Within ML-r2SCAN shifted to the HSE06 gap, Sr2V2O4(MoO3)3 (space group P21/c) is found to have a direct absorption onset at α = 10 μm⁻¹ of 2.74 eV.